Formula & Symmetry & System & Method & Remark & (0/1−) defect level above the top of the valence band [eV] \\
\hline
ordered In$_{0.5}$Al$_{0.5}$Sb & P-4m2 & interstitial Sb & ML-r2SCAN+rVV10 with HSE06 band edges & further charges may be stable & 0.73 \\
MgAl2SiN4 & I-42m & Ni on Al's site & ML-r2SCAN with HSE06 band edges & further charges may be stable & 2.64 \\
PbS & Fm-3m & Pb vacancy & ML-HSE06 hybrid DFT & further charges may be stable & 0.02 \\
orthorhombic K$_{3}$SbS$_{4}$ & - & interstitial S & ML-HSE06 hybrid DFT & further charges may be stable & 2.44 \\
Rb$_{2}$SnTeS$_{2}$ & C2/m & Si incorporated on the Sn sublattice & ML-r2SCAN+rVV10 with HSE06 band edges & further charges may be stable & 2.42 \\
BaMgTe$_{2}$O$_{7}$ & Ama2 & C incorporated on the O sublattice & ML-r2SCAN with HSE06 band edges & further charges may be stable & 2.98 \\
CuZn2GaSe4 & I-42m & Mg on Ga's site & ML-r2SCAN with HSE06 band edges & further charges may be stable & 0.07 \\
ZnAl$_{2}$Si$_{2}$O$_{8}$ & P-1 & Al-on-Zn antisite defect & ML-r2SCAN with HSE06 band edges & further charges may be stable & 5.72 \\
SiO$_{2}$ & Cc & As incorporated on the Si sublattice & ML-DD-RSH-CAM & further charges may be stable & 6.94 \\
GaAl3O6 & P-1 & H on O's site & ML-HSE06 hybrid DFT & further charges may be stable & 4.94 \\
ordered Mg$_{0.5}$Zn$_{0.5}$Se & R3m & Se-on-Zn antisite defect & ML-HSE06 hybrid DFT & further charges may be stable & 1.96 \\
SrIn$_{2}$Se$_{4}$ & Fddd & Se vacancy & ML-HSE06 hybrid DFT & further charges may be stable & 2.49 \\
YF$_{3}$ & P-3c1 & Zr incorporated on the Y sublattice & ML-r2SCAN with HSE06 band edges & further charges may be stable & 8.50 \\
Ag$_{2}$Ge$_{4}$O$_{9}$ & C2/m & O vacancy & ML-HSE06 hybrid DFT & further charges may be stable & 2.10 \\
In2MoO6 & P42/mnm & Mg on In's site & ML-r2SCAN with HSE06 band edges & further charges may be stable & 0.73 \\
Ca$_{6}$HfO$_{8}$ & Fm-3m & W incorporated on the Hf sublattice & ML-r2SCAN with HSE06 band edges & further charges may be stable & 5.07 \\